ML-HSE gives Ag₄InF₇ (P1̄) a birefringence of 0.067.

ML-r²SCAN predicts that Sr2NiF6 (Cmce) has a birefringence of 0.018.

ML-HSE predicts that Ca3FeSbO7 (I4mm) has a birefringence of 0.032.

ML-r²SCAN, of the electrons alone, at long wavelengths predicts that Ca₂GeN₄ (Pnma) has a birefringence of 0.153.